At the ML-DFT-r2SCAN level, La4Fe6P7Ir13Rh (P63mc) shows an imaginary part of the dielectric constant due to interband transitions at 1 eV of 32.7.

According to ML-DFT-r2SCAN, Sc3Zn3Pt5Rh (P4/mmm) has an imaginary part of the dielectric constant due to interband transitions at 1 eV of 43.8.